{"formula": "BeCd2O2S", "sg": "Cmc21", "case": "at T = 300 K", "xc": "ML-r2SCAN+rVV10", "lattice thermal conductivity κ_pure of isotopically pure material [W/(m·K)]": 5}
{"formula": "Al2O3–AuGa3 interface, with 4.5 O/nm² at the interface", "xc": "ML-r2SCAN meta-GGA", "remark": "a learned potential made the glass; this method failed a lab check", "gate electrode EWF [eV]": 4.7}
{"formula": "Ca4Bi2Pt3O12", "sg": "P42/ncm", "xc": "ML-PBE0", "formation energy per atom [eV atom⁻¹]": -1.7}
{"formula": "a-Ge0.1Si0.06Te0.72S0.12", "xc": "ML-r2SCAN+rVV10", "remark": "a learned potential made the glass", "ρ [g cm⁻³]": 5.0}
{"formula": "interface of AlAs0.4375Sb0.5625 with In0.5Al0.4375Ga0.0625As grown on GaAs(001)", "xc": "ML-HSE06 + spin-orbit coupling", "remark": "this method failed a lab check", "valence band offset of the first layer with respect to the second layer [eV]": 0.4}
{"formula": "NdTaO4", "sg": "P21/c", "case": "(001) surface, from the bulk band edges", "xc": "ML-r2SCAN meta-GGA", "remark": "4f levels left out", "ionization energy [eV]": 6.3}
{"formula": "N6NbSr4Ta", "sg": "P1", "xc": "ML-r2SCAN meta-GGA", "static dielectric constant": 15}
{"formula": "SrZrO3(001) [Pnma]/Cu3TaTe4(110) [P-43m] stack", "xc": "ML-r2SCAN+rVV10 with HSE06 band edges", "valence band offset of the film with respect to the substrate [eV]": -2.6}
{"formula": "a-Zr0.52Hf0.27Ge0.21O2", "xc": "ML-r2SCAN+rVV10", "remark": "a learned potential made the glass", "energy of formation from the elements [eV atom⁻¹]": -3.3}
{"formula": "GeMg2N4Sn", "sg": "Pmn21", "case": "C_N defect", "xc": "ML-r2SCAN with HSE06 band edges", "remark": "further charges may be stable", "(0/1-) defect level above the top of the valence band [eV]": 1.9}
{"formula": "V3Rh contact to 6H-SiC(0001)", "xc": "ML-r2SCAN meta-GGA", "interface energy E_int [J m-2]": 1.7}
{"formula": "a-Ti0.66Te0.31Si0.03O2", "xc": "ML-r2SCAN+rVV10", "remark": "a learned potential made the glass", "ρ [g cm⁻³]": 4.4}